Learned estimates of DFT results for real and hypothetical materials (not simulated directly):

Q: What does ML-HSE06 hybrid DFT give for triclinic C10H12ClSe3O (space group P-1, No. 2)?
A: The estimated bandgap is 1.85 eV.

Q: What does ML-HSE06 hybrid DFT give for tetragonal LuCoSb2 (space group P4/nmm, No. 129)?
A: The estimated bandgap is 0.00 eV.

Task: estimate the ML-HSE06 hybrid DFT result for monoclinic Sm3IrO7 (space group Pm, No. 6) (remark: 4f levels left out).
Answer: estimated bandgap 1.54 eV

Q: What does ML-HSE06 hybrid DFT give for orthorhombic La2GaAs3 (space group Pnma, No. 62)?
A: The estimated bandgap is 0.07 eV.

Q: What does ML-HSE06 hybrid DFT give for hexagonal Cs2Pb2Te(CO3)F2 (space group P-6m2, No. 187)?
A: The estimated bandgap is 1.92 eV.

Q: What does ML-HSE06 hybrid DFT give for triclinic Ge22H20As6O10Zn (space group P-1, No. 2)?
A: The estimated bandgap is 2.23 eV.

Q: What does ML-HSE06 hybrid DFT give for monoclinic BaFe2TiNb2O10 (space group P21/m, No. 11)?
A: The estimated bandgap is 2.24 eV.

Task: estimate the ML-HSE06 hybrid DFT result for trigonal Ba4LaTiNb3O15 (space group P3m1, No. 156).
Answer: estimated bandgap 4.17 eV

Task: estimate the ML-HSE06 hybrid DFT result for triclinic C21H15ClNi2S (space group P-1, No. 2).
Answer: estimated bandgap 2.55 eV

Q: What does ML-HSE06 hybrid DFT give for tetragonal Ta3N4 (space group I4/mmm, No. 139)?
A: The estimated bandgap is 0.00 eV.

Task: estimate the ML-HSE06 hybrid DFT result for rhombohedral ZrTiTaWN5 (space group R3m, No. 160).
Answer: estimated bandgap 0.00 eV

Q: What does ML-HSE06 hybrid DFT give for monoclinic KLa2NbO6 (space group P21/m, No. 11)?
A: The estimated bandgap is 4.86 eV.